Estimates, from a fitted model

Columns: ML-estimated high-frequency dielectric constant; ML-estimated average atomic volume [Å³]
CeTaMoO6 is 5.3, 12.90
hexagonal Li₂O₁₂TeW₃ [P6₃] is 4.38, 12.51
Ca2Ti4O11 is 4.74, 11.89
Cd₃In₂S₆ is 6.2, 24.3
N₂Na₂Si is 3.39, 12.52
Bi₂Ge₂SeTe₄ is 32.5, 29.3
orthorhombic AsFeO₅Sr [Pbca] is 3.59, 13.32
NiB2Se4 is 8.9, 17.40
orthorhombic AgEuS₄Sr₂ [Fmm2] is 5.9, 24.4
I₂O is 8.0, 28.6
trigonal CdHfN₂ [P3m1] is 7.4, 13.22
Ta2S5Rh is 18.3, 18.82
orthorhombic GeLiO₅Re [Pnma] is 4.75, 11.32
MnO₉Pb₃Ta₂ is 5.7, 13.72
Li0.94Na0.06Br is 3.07, 21.3
BrCl is 4.34, 30.6